cubic barium zirconate (100)/cubic indium arsenide (110) interface; ML-r2SCAN+rVV10 with HSE06 band edges; valence-band edge of BaZrO3 above that of InAs: -2.2 eV